PtGe2 on Si(110), with segregated In
functional: ML-r²SCAN
interface energy: 0.55 J/m²